Values estimated by a neural network for materials that may not exist.

We ran ML-r²SCAN on Al and Ir on each other's sites in La2Ir3Al9 in Cmcm (charge: 0) and found that its formation energy of a close antisite pair is 1.67 eV.
We ran ML-r²SCAN on the copper–aluminum anti-site defect pair in orthorhombic Cu<sub>2</sub>Al<sub>2</sub>O<sub>5</sub> in Pna2<sub>1</sub> (charge: 0) and found that its formation energy of a close antisite pair is 1.11 eV.
We ran ML-r²SCAN on the rhodium–scandium anti-site defect pair in cubic PtRh<sub>3</sub>Sc in Pm-3m (charge: 0) and found that its formation energy of a close antisite pair is 1.93 eV.
When the cobalt–lanthanum anti-site defect pair in orthorhombic CoLaSe<sub>3</sub> in Pnma (charge: 0) is calculated with ML-r²SCAN, the formation energy of a close antisite pair is 3.88 eV.
When Al and Zn on each other's sites in ZnAlAsSe in R3m (charge: 0) is calculated with ML-r²SCAN, the formation energy of a close antisite pair is 0.44 eV.
When the manganese–arsenic anti-site defect pair in orthorhombic MnAsS in Pmn2<sub>1</sub> (charge: 0) is calculated with ML-r²SCAN, the formation energy of a close antisite pair is 1.89 eV.
We ran ML-r²SCAN on the selenium–zirconium anti-site defect pair in orthorhombic ZrSe in Pnma (charge: 0) and found that its formation energy of a close antisite pair is 6.30 eV.
When the titanium–iron anti-site defect pair in tetragonal FeTi<sub>4</sub>Si in P4/mcc (charge: 0) is calculated with ML-r²SCAN, the formation energy of a close antisite pair is 0.95 eV.
When the gallium–palladium anti-site defect pair in cubic GaAgPdSc in F-43m (charge: 0) is calculated with ML-r²SCAN, the formation energy of a close antisite pair is 0.77 eV.
We ran ML-r²SCAN on the sulfur–hydrogen anti-site defect pair in triclinic C<sub>21</sub>H<sub>34</sub>O<sub>4</sub>SSi in P1 (charge: 0) and found that its formation energy of a close antisite pair is 1.21 eV.
We ran ML-r²SCAN on the nitrogen–hydrogen anti-site defect pair in triclinic C<sub>7</sub>H<sub>8</sub>N<sub>2</sub>O<sub>4</sub> in P-1 (charge: 0) and found that its formation energy of a close antisite pair is 0.71 eV.
When the aluminum–germanium anti-site defect pair in trigonal Al<sub>3</sub>NaGe<sub>2</sub>Se<sub>7</sub> in P321 (charge: 0) is calculated with ML-r2SCAN+rVV10, the formation energy of a close antisite pair is 0.71 eV.
We ran ML-r²SCAN on the boron–oxygen anti-site defect pair in monoclinic Ho2CuB4O10 in P21/c (charge: 0) and found that its formation energy of a close antisite pair is 9.12 eV.
We ran ML-r²SCAN on In and Li on each other's sites in Li2Sr5In9 in P4/nmm (charge: 0) and found that its formation energy of a close antisite pair is 0.71 eV.
We ran ML-r²SCAN on the cobalt–gallium anti-site defect pair in cubic Co<sub>3</sub>Ga in Fm-3m (charge: 0) and found that its formation energy of a close antisite pair is 0.32 eV.
When the cobalt–indium anti-site defect pair in tetragonal InCo<sub>2</sub>Zr<sub>2</sub> in P4/mbm (charge: 0) is calculated with ML-r²SCAN, the formation energy of a close antisite pair is 1.73 eV.
We ran ML-r²SCAN on the lutetium–tin anti-site defect pair in cubic Sn<sub>2</sub>Lu<sub>2</sub>O<sub>7</sub> in Fd-3m (charge: 0) and found that its formation energy of a close antisite pair is 2.71 eV.
When the boron–carbon anti-site defect pair in orthorhombic MgB<sub>2</sub>C in Cmcm (charge: 0) is calculated with ML-r²SCAN, the formation energy of a close antisite pair is 0.31 eV.
When C and S on each other's sites in monoclinic C2H4AgN3S2 in P2_1/c, no. 14 (charge: 0) is calculated with ML-r²SCAN, the formation energy of a close antisite pair is 2.69 eV.
We ran ML-r²SCAN on the gold–sulfur anti-site defect pair in rhombohedral AlAuS<sub>2</sub> in R-3m (charge: 0) and found that its formation energy of a close antisite pair is 4.43 eV.
When the calcium–indium anti-site defect pair in hexagonal InCa<sub>6</sub>N<sub>5</sub> in P6<sub>3</sub>/mcm (charge: 0) is calculated with ML-r²SCAN, the formation energy of a close antisite pair is 2.34 eV.
When the manganese–cesium anti-site defect pair in orthorhombic MnCs<sub>2</sub>S<sub>2</sub> in Ibam (charge: 0) is calculated with ML-r2SCAN+rVV10, the formation energy of a close antisite pair is 3.32 eV.
We ran ML-r²SCAN on the hydrogen–carbon anti-site defect pair in monoclinic C<sub>4</sub>H<sub>6</sub>F<sub>4</sub>O<sub>2</sub> in P2<sub>1</sub>/c (charge: 0) and found that its formation energy of a close antisite pair is 1.28 eV.
We ran ML-r2SCAN+rVV10 on the aluminum–selenium anti-site defect pair in monoclinic Al<sub>2</sub>Se<sub>5</sub> in C2/m (charge: 0) and found that its formation energy of a close antisite pair is 2.76 eV.
When the thulium–scandium anti-site defect pair in monoclinic ScTm<sub>2</sub>K<sub>3</sub>Te<sub>6</sub> in C2/m (charge: 0) is calculated with ML-r2SCAN+rVV10, the formation energy of a close antisite pair is -0.04 eV.
When the silicon–chromium anti-site defect pair in orthorhombic Cr<sub>2</sub>Si in Pmmn (charge: 0) is calculated with ML-r²SCAN, the formation energy of a close antisite pair is 2.22 eV.
We ran ML-r2SCAN+rVV10 on Sn and Se on each other's sites in SnSe2 in R-3m (charge: 0) and found that its formation energy of a close antisite pair is 3.29 eV.
We ran ML-r²SCAN on Rh and Sc on each other's sites in Sc3Rh5Al2 in P4/mbm (charge: 0) and found that its formation energy of a close antisite pair is 3.15 eV.
We ran ML-r²SCAN on the scandium–germanium anti-site defect pair in cubic Sc<sub>2</sub>Ge<sub>2</sub>O<sub>7</sub> in Fd-3m (charge: 0) and found that its formation energy of a close antisite pair is 3.06 eV.
When the palladium–lanthanum anti-site defect pair in orthorhombic La<sub>6</sub>Zr<sub>6</sub>P<sub>2</sub>Pd<sub>2</sub>C<sub>9</sub> in Immm (charge: 0) is calculated with ML-r²SCAN, the formation energy of a close antisite pair is 3.83 eV.
We ran ML-r²SCAN on the scandium–magnesium anti-site defect pair in monoclinic ReScMgN<sub>4</sub> in C2/c (charge: 0) and found that its formation energy of a close antisite pair is 0.44 eV.
We ran ML-r²SCAN on the boron–vanadium anti-site defect pair in orthorhombic V<sub>3</sub>B<sub>4</sub> in Immm (charge: 0) and found that its formation energy of a close antisite pair is 7.86 eV.